Approximate values: calculated results with some random noise added.

Density functional theory with approximate HSE06 puts the metastable trap level E_t − E_v (2+/1+) for the Nb-vacancy pair (Nb_Sn–Vac_O) in cassiterite (SnO₂) at about 2.1 eV.
The approximate r2SCAN value of the metastable trap level E_t − E_v (6+/5+) for the C-C pair (C_O–C_O) in α-Al₂O₃ (remark: C_O–C_O(+6) may not be converged; a level of C_O–C_O may be missing) is 0.58 eV.
At the approximate HSE06 level, the metastable trap level E_t − E_v (2-/3-) for the Zn-vacancy pair (Zn_Ga–Vac_Ga) in β-Ga₂O₃ (remark: Zn_Ga–v_Ga(-3) may not be converged; Zn_Ga–v_Ga can rearrange into a lower defect) is 1.6 eV.
For the metastable trap level E_t − E_v (1-/2-) for the Mg-H pair (Mg_Ga–Hᵢ) in GaAs, the approximate HSE06 value is 0.94 eV.
Note that the approximate r2SCAN metastable trap level E_t − E_v (3+/2+) for Ge on Zr's site next to N on O's site in monoclinic ZrO2 (P21/c) is about 1.98 eV.
According to approximate HSE06, the metastable trap level E_t − E_v (0/1-) for Al on Zr's site next to Sc on Hf's site in HfZrO4 (Pc, an ordered alloy) (remark: the host may rearrange around Al_Zr–Sc_Hf(0); Al_Zr–Sc_Hf can rearrange into a lower defect) equals 1.26 eV.
Q: What is the approximate HSE06 metastable trap level E_t − E_v (0/1-) for the La-Sc pair (La_Zr–Sc_Hf) in ordered Hf₀.₅Zr₀.₅O₂ (No. 7, alloy in an ordered configuration)? A: about 1.7 eV.
The metastable trap level E_t − E_v (0/1-) for interstitial H in HfZrO4 (Pc, an ordered alloy), according to approximate HSE06, is about 2.6 eV.
Based on approximate HSE06, the metastable trap level E_t − E_v (1+/0) for the As-F pair (As_Ge–F_O) in rutile GeO₂ (No. 136) is estimated at 2.5 eV.
If approximate HSE06 is used for Si vacancy in HfSiO4 (I41/amd) (remark: v_Si can rearrange into a lower defect), the resulting metastable trap level E_t − E_v (1-/2-) is 3.5 eV.
Note that the approximate PBE0 metastable trap level E_t − E_v (3+/2+) for N at the O position in ZnO (remark: the host may rearrange around N_O(+3)) is 0.66 eV.
The short answer is that the approximate HSE06 metastable trap level E_t − E_v (0/1-) for F on O's site next to Ti on Al's site in alpha-Al2O3 (R-3c) is about 8.0 eV.
Q: What is the approximate HSE06 metastable trap level E_t − E_v (0/1-) for the Si-O pair (Si_Hf–Oᵢ) in ordered Hf₀.₅Zr₀.₅O₂ (No. 7, alloy in an ordered configuration)? A: 2.7 eV.
For reference, the approximate HSE06 metastable trap level E_t − E_v (2-/3-) for the Ba-Sc pair (Ba_Hf–Sc_Hf) in baddeleyite-type HfO₂ is about 2.05 eV.
